Values estimated by a neural network for materials that may not exist.

Calculations on the (1 0 0) face of Be4Se3S (P212121, No. 19) (from the bulk band edges) with ML-HSE yield an E_vac − E_VBM of 6.57 eV.

With ML-r²SCAN+rVV10, we obtain for the (0 1 0) face of MgBeSe2 (Pmn21, No. 31) (from the bulk band edges) an E_vac − E_VBM of 6.17 eV.

With ML-r²SCAN, we obtain for the (0 1 0) face of cryolite-type Na3GaF6 (from the bulk band edges) an E_vac − E_VBM of 9.42 eV.

With ML-HSE, we obtain for the (1 1 -1) face of Ba5Nb2O9(O2) (C2/c, No. 15) (from the bulk band edges) an E_vac − E_VBM of 4.16 eV.

Calculations on the (1 1 0) face of Rb3VO2S2 (Fmm2, No. 42) (from the bulk band edges) with ML-HSE yield an E_vac − E_VBM of 5.10 eV.

With ML-HSE, we obtain for the (0 0 1) face of Bi2ZnCrO6 (P1, No. 1) (from the bulk band edges) an E_vac − E_VBM of 5.71 eV.

Calculations on the (1 0 0) face of BaLuAgO3 (P21/m, No. 11) (from the bulk band edges) with ML-r²SCAN yield an E_vac − E_VBM of 2.97 eV.

Calculations on the (1 1 0) face of MgGa4O7 (Cmcm, No. 63) (from the bulk band edges) with ML-r²SCAN yield an E_vac − E_VBM of 7.28 eV.

With ML-r²SCAN, we obtain for the (0 1 0) face of AgNa2AsO4 (Pmn21, No. 31) (from the bulk band edges) an E_vac − E_VBM of 5.17 eV.

Calculations on the (0 1 1) face of Cu5Al5SiO12 (Pm, No. 6) (from the bulk band edges) with ML-r²SCAN yield an E_vac − E_VBM of 5.11 eV.

With ML-HSE, we obtain for the (1 0 0) face of CaO (Pbcm, No. 57) (from the bulk band edges) an E_vac − E_VBM of 4.79 eV.

Calculations on the (1 2 -1) face of C15H13NO5S (P-1, No. 2) (from the bulk band edges) with ML-r²SCAN yield an E_vac − E_VBM of 5.82 eV.

Calculations on the (0 0 1) face of La2Ti2SiO9 (C2/m, No. 12) (from the bulk band edges) with ML-r²SCAN yield an E_vac − E_VBM of 6.60 eV.

Calculations on the (0 0 1) face of Ba5(BO3)3F (Pnma, No. 62) (from the bulk band edges) with ML-HSE yield an E_vac − E_VBM of 4.75 eV.

With ML-r²SCAN, we obtain for the (0 0 1) face of Li2IrO3 (C2/m, No. 12) (from the bulk band edges) an E_vac − E_VBM of 2.74 eV.

Calculations on the (0001) face of MgRhF6 (R-3, No. 148) (from the bulk band edges) with ML-r²SCAN+U yield an E_vac − E_VBM of 9.22 eV.

With ML-r²SCAN+U, we obtain for the (10-14) face of Ca3LaCoO6 (R-3c, No. 167) (from the bulk band edges) an E_vac − E_VBM of 4.19 eV.

With ML-r²SCAN+rVV10, we obtain for the (0 0 1) face of BiTeSe (C2/m, No. 12) (from the bulk band edges) an E_vac − E_VBM of 4.83 eV.

Calculations on the (11-20) surface of Sr3ZnRuO6 (R-3c) (from the bulk band edges) with ML-HSE yield an E_vac − E_VBM of 3.16 eV.

Calculations on the (1 1 1) face of Rb2Pt3S4 (Fmmm, No. 69) (from the bulk band edges) with ML-HSE yield an E_vac − E_VBM of 4.76 eV.

Calculations on the (2 1 1) face of KLiO (Pnma, No. 62) (from the bulk band edges) with ML-HSE yield an E_vac − E_VBM of 3.89 eV.

Calculations on the (0 0 1) face of BaSeS3 (Pnma, No. 62) (from the bulk band edges) with ML-r²SCAN+rVV10 yield an E_vac − E_VBM of 4.94 eV.

Calculations on the (1 1 0) face of Ba2(O2)F2 (C2/m, No. 12) (from the bulk band edges) with ML-HSE yield an E_vac − E_VBM of 4.91 eV.

Calculations on the (2 0 1) face of SnSe (Pnma, No. 62) (from the bulk band edges) with ML-HSE yield an E_vac − E_VBM of 4.93 eV.

Calculations on the (1 1 0) face of Ba3GeO (Pnma, No. 62) (from the bulk band edges) with ML-r²SCAN+rVV10 yield an E_vac − E_VBM of 2.08 eV.

Calculations on the (2 2 1) face of LaRh2O6 (Pbcn, No. 60) (from the bulk band edges) with ML-r²SCAN yield an E_vac − E_VBM of 5.46 eV.

With ML-HSE, we obtain for the (1 1 0) face of KLiSe2O7 (P-1, No. 2) (from the bulk band edges) an E_vac − E_VBM of 8.95 eV.

With ML-HSE, we obtain for the (0001) face of CsLuS2 (R-3m, No. 166) (from the bulk band edges) an E_vac − E_VBM of 2.02 eV.

With ML-HSE, we obtain for the (0 0 1) face of MgWO4 (P2/c, No. 13) (from the bulk band edges) an E_vac − E_VBM of 8.86 eV.

With ML-r²SCAN+rVV10, we obtain for the (0 0 1) face of Cs3InAs2 (P21/c, No. 14) (from the bulk band edges) an E_vac − E_VBM of 2.26 eV.

Calculations on the (0001) surface of SrTi(AlO3)2 (R-3) (from the bulk band edges) with ML-r²SCAN yield an E_vac − E_VBM of 4.07 eV.

Calculations on the (0 0 1) face of C20H24La2O14K2 (P-1, No. 2) (from the bulk band edges) with ML-r²SCAN+rVV10 yield an E_vac − E_VBM of 5.84 eV.